These calculated values have been blurred a little, so none is exact

{"compound": "β-Si3N4", "space_group": "P63/m", "system": "P on Si's site next to a vacancy of Si", "method": "approximate HSE06", "remark": "the host may rearrange around P_Si–v_Si(0); P_Si–v_Si can rearrange into a lower defect; v_Si can rearrange into a lower defect", "pair binding energy for neutral defects (> 0 is attractive) [eV]": 5.27}